Surrogate-model predictions (not calculations).

ML-r2SCAN+rVV10 run on Y(0001)/1L-TiS3 finished: unrelaxed work of separation = 6.11 J/m²
ML-r2SCAN+rVV10 run on CuZn(110)/1L-TiS3 finished: unrelaxed work of separation = 0.67 J/m²